Estimates, from a fitted model

compound | ML-estimated highest phonon frequency [cm-1]
Li<sub>3</sub>Zr<sub>2</sub>Si<sub>8</sub>Ru<sub>2</sub>Au<sub>3</sub>: 469
Cs<sub>2</sub>NaMnLa<sub>6</sub>N<sub>6</sub>: 547
Cr<sub>2</sub>NaK<sub>3</sub>S<sub>8</sub>: 519
MnMgNd<sub>2</sub>O<sub>6</sub>: 682
Sr2Co2WCO9: 1352
Y<sub>1.6</sub>Eu<sub>0.001</sub>V<sub>0.399</sub>O<sub>4</sub>: 806
CdNaCO<sub>3</sub>F: 1529
triclinic TbS<sub>3</sub> (P-1): 481